crystal & symmetry & theory & ρλ [×10⁻¹⁶ Ω m²] \\
\hline
Cu$_2$SnO$_3$ & Cmc2$_1$ & ML-r2SCAN meta-GGA & 316 \\
Y$_6$Zr$_9$CrGe$_{15}$ & P4/mnc & ML-r2SCAN meta-GGA & 36.6 \\
BaSrGe$_4$ & Imm2 & ML-r2SCAN meta-GGA & 31.0 \\
TiFIr$_2$ & P4/mmm & ML-r2SCAN meta-GGA & 10.5 \\
IrRhCaCu & I$\bar{4}$m2 & ML-r2SCAN meta-GGA & 13.2 \\
Rb3Na2Ag2OsPdCl14 & P-3m1 & ML-r2SCAN+rVV10 & 165 \\
Ru$_2$Pt$_6$Al & C2/m & ML-r2SCAN meta-GGA & 10.7 \\
BaMgCu4 & F-43m & ML-r2SCAN meta-GGA & 17.0 \\
Sr4Ca8Ga3Bi3 & C2/c & ML-r2SCAN meta-GGA & 105 \\
Ni$_{12}$RuSi$_5$ & Immm & ML-r2SCAN meta-GGA & 19.9 \\
Ba$_2$Pd$_5$Ge$_4$ & Fmmm & ML-r2SCAN meta-GGA & 18.5 \\
V$_4$LaTh$_2$N & P$\bar{6}$m2 & ML-r2SCAN meta-GGA & 21.5 \\